Output of a DFT surrogate for real and hypothetical materials (not first-principles results)

formula	space group	case	method	remark	result
1L-MoTe$_{2}$/Pt$_{3}$Sn(111) interface	-	-	ML-r2SCAN+rVV10	-	unrelaxed interfacial cleavage energy 1.14 J/m²
1L-α-In$_{2}$Se$_{3}$ (tetrahedral In down)/IrTe$_{2}$ interface	-	-	ML-r2SCAN+rVV10 with HSE06 band edges	this method failed a lab check	electron barrier height 0.96 eV
SrF$_{2}$(110)/MoSe$_{2}$(0001) stack, coincidence cell 2	-	-	ML-r2SCAN+rVV10	this method failed a lab check	ideal work of separation 0.28 J/m²
amorphous Ta76Hf20Al4 oxide	-	-	ML-r2SCAN with HSE06's shift	a learned potential made the glass; this method failed a lab check	predicted Tauc gap energy E$_{T}$ 4.74 eV
AgNbRb$_{2}$S$_{4}$	Fddd	H in an interstitial position (H$_{i}$)	ML-HSE06	further charges may be stable	trap level E$_{t}$ − E$_{v}$ (−1/0) 2.40 eV
Mg3Ti2	R-3c	-	ML-r²SCAN	-	incompressibility 58 GPa
NbTe$_{6}$Ti$_{3}$	R$\bar{3}$	-	ML-r²SCAN	-	ω$_{p}$ 1.63 eV
amorphous Zr0.7Ti0.3O2 on InSb	-	-	ML-r2SCAN with hybrid band edges	a learned potential made the glass; this method failed a lab check	conduction band offset E$_{c}$(Zr$_{0.7}$Ti$_{0.3}$O$_{2}$) − E$_{c}$(InSb) 2.27 eV
ScGe$_{2}$(010)/CsCl(110) stack	-	-	ML-r2SCAN+rVV10	this method failed a lab check	ideal work of separation 0.49 J/m²
Ge$_{2}$Hf$_{2}$Se$_{9}$Si$_{3}$Tl$_{2}$	R$\bar{3}$m	-	ML-r2SCAN+rVV10	-	incompressibility 33.7 GPa
O$_{6}$PRaV(10$\bar{2}$) surface	P2$_{1}$/c	from the bulk band edges	ML-r²SCAN	-	E$_{vac}$ − E$_{VBM}$ 7.14 eV
melt-quenched amorphous Ge$_{20}$P$_{4}$Te$_{17}$Se$_{59}$	-	-	ML-r²SCAN	a learned potential made the glass	static dielectric constant 10.6
Al$_{3}$Be$_{6}$Fr$_{9}$P$_{16}$Sr$_{9}$	P6$_{3}$mc	T/K = 300	ML-r²SCAN	-	lattice thermal conductivity without isotope scattering 1.24 W/m·K
melt-quenched amorphous Si$_{48}$As$_{7}$Te$_{45}$	-	-	ML-r2SCAN with HSE06's shift	a learned potential made the glass; this method failed a lab check	predicted Tauc gap energy E$_{T}$ 1.14 eV
AmIO2F2	Pnma	interstitial F, in the growth that favours it most	ML-r2SCAN+rVV10 with HSE06 band edges	further charges may be stable	energy of defect formation with the Fermi level at the gap centre 0.95 eV
KTa$_{x}$Sb$_{1-x}$O$_{3}$ (x = 0.5)/LaAlO$_{3}$ interface, coherently strained to (001)-oriented Sr$_{0.5}$Pb$_{0.5}$SnO$_{3}$	-	-	an ML model of a dielectric-dependent hybrid + spin-orbit coupling	this method failed a lab check	valence band offset E$_{v}$(KTa$_{0.5}$Sb$_{0.5}$O$_{3}$) − E$_{v}$(LaAlO$_{3}$) -0.45 eV
Mg3Cu6Pd3Au7	P-31m	-	ML-r²SCAN	-	resistivity ρ at 300 K 5.3 μΩ cm
MoO$_{3}$(100)/Sr$_{3}$Sn$_{2}$O$_{7}$(100), coincidence cell 2	-	-	ML-r2SCAN+rVV10 with HSE06 band edges	-	valence band offset E$_{v}$(MoO$_{3}$) − E$_{v}$(Sr$_{3}$Sn$_{2}$O$_{7}$) -1.98 eV
CaCoO$_{6}$Pt$_{2}$	Cmmm	T/K = 300	ML-r²SCAN	-	lattice thermal conductivity without isotope scattering 24.5 W/m·K
Ga$_{2}$Pt$_{2}$ScZn	P$\bar{3}$m1	-	ML-r²SCAN	-	E$_{form}$ -0.83 eV/atom
C5H9RbO5Fe	P-1	-	ML-r2SCAN+rVV10	-	effective mass of electrons 14.7 m_e
amorphous Si74Ca14B12 oxynitride with 10% N	-	-	ML-r2SCAN+rVV10	a learned potential made the glass	E$_{form}$ -2.76 eV/atom
Al$_{6}$Co$_{3}$TiZr$_{2}$	Cmcm	-	ML-r²SCAN	-	shear modulus μ 89 GPa
melt-quenched amorphous As$_{16}$Sb$_{6}$Te$_{47}$Se$_{31}$	-	-	ML-r2SCAN+rVV10	a learned potential made the glass	Young's modulus of elasticity 17.7 GPa